About these data: all values are estimated by a machine-learned model of the named method and are neither calculated nor measured. Some random noise has been added.

We consider N at an interstitial site and Li substituting for Ge in adjacent positions in the Ge lattice, for which the ML-predicted HSE06 neutral-pair binding energy is 1.98 eV.
When an interstitial Au atom trapped by a vacancy with two Be on neighbouring lattice sites in Si is treated with ML-predicted HSE06, the interstitial trapping energy (energy before capture minus energy after, neutral charge states throughout) is about 4.5 eV.
ML-predicted r2SCAN | the Ta(110)/molybdenum disilicide-type WSi2(101) interface with B at a dose of 9.9e14 cm^-2 (remark: not checked against measurements) | separation energy per unit area (after relaxation, impurity kept on the side that minimizes the energy) | 4.45 J/m2
With ML-predicted HSE06, the pair dissociation energy (energy needed to split the neutral pair into isolated neutral defects) for one Cl atom in place of a host As atom as a nearest neighbour of an interstitial C atom in zinc-blende AlAs is 2.7 eV.
The work of adhesion (energy per area to part the interface into relaxed surfaces, leaving the impurity where the energy is lower) that ML-predicted r2SCAN assigns to the interface between CuPd(110) and rutile-type RuO2(100) containing 7.2 H atoms per square nanometre (remark: not checked against measurements) is 1.2 J/m².
Property: impurity-modified work of separation; system: Ag(001) on CdF2(111) (fluorite structure) with N at a coverage of 0.92 ML where the two meet (remark: not checked against measurements); ML-predicted r2SCAN value: about 0.1 J/m².
The entry for the B_Si substitutional defect placed at the Au2Ga-on-Si(001) interface (remark: an idealized interface) records the ML-predicted r2SCAN segregation energy (dopant energy at the best interface site minus that inside the semiconductor) as -0.9 eV.
Estimated incremental interstitial binding energy for Ge (Fd-3m) containing one F atom in an interstitial position attached to the vacancy-dopant cluster S2V (remark: all defects neutral) (ML-predicted HSE06): about 2.25 eV.
The ML-predicted r2SCAN+rVV10 number for the relaxed work of separation of Au(111) on Ti-ended Ti2SC(0001) (211 MAX structure) with 8.1 atoms of C per square nanometre between them (remark: this method has passed no lab check, and failed one on pairs that react) is about 1.28 J/m2.
Modelling BaSi6 on Si(001) with one N atom in place of a host Si atom at the interface (remark: an idealized interface) with ML-predicted r2SCAN, one finds that the segregation energy per dopant atom is -2.49 eV.
For one Li atom in an interstitial position at the SiGe(110) face beneath a layer of Tl (hcp) (remark: an idealized interface), the ML-predicted r2SCAN bulk-to-interface segregation energy is -0.6 eV.
Note that the ML-predicted HSE06 neutral-interstitial binding energy for Ru at an interstitial site bound to a cluster of four C substituted next to a vacancy in Ge is 2.8 eV.
In this work, the relaxed work of separation for the Ag(111)/Ca-ended orthorhombic perovskite-type CaTiO3(010) interface with 2.6e14 H atoms per square centimetre (remark: not checked against measurements) at the ML-predicted r2SCAN level is 0.5 J/m².
Our ML-predicted HSE06 estimate of the association energy (energy released on pairing, with all species neutral) for the 1NN complex of a single Pt interstitial with an extra Na atom between lattice sites in C (Fd-3m) is 5.0 eV.
For a complex of one vacancy and three Zn and one S on adjoining lattice sites in Ge (Fd-3m) (remark: all defects neutral), the ML-predicted HSE06 total binding energy is 4.8 eV.
The ML-predicted HSE06 number for the neutral-pair binding energy (positive when the pair is more stable than its separate neutral parts) of a defect pair in zinc-blende InP with one Y atom in place of a host In atom next to one O atom in place of a host P atom is 1.36 eV.
The complex binding energy (sum of the two neutral formation energies minus that of the neutral pair) that ML-predicted HSE06 assigns to Ti on the Ga sublattice adjacent to one S atom in an interstitial position in InGaAs2 (P-4m2) is 1.3 eV.
